Task: estimate the ML-r2SCAN result for rhombohedral Eu2Rh3Ge (space group R-3m, rhombohedral).
Answer: elastic constant C33 217 GPa

Task: estimate the ML-r2SCAN result for tetragonal LaSr4Li2N4 (space group P4/ncc, tetragonal).
Answer: elastic constant C33 95 GPa

Task: estimate the ML-r2SCAN result for MgZn7Ga8As8O8 (space group P-1).
Answer: elastic constant C33 139 GPa

Task: estimate the ML-r2SCAN result for orthorhombic Sr3Mg4Sn4 (space group Immm, orthorhombic).
Answer: elastic constant C33 90 GPa